# Machine-learning estimates for possibly hypothetical materials

1. Au3PSe4 [I-43m]: ML-r2SCAN+rVV10 Young modulus 25.7 GPa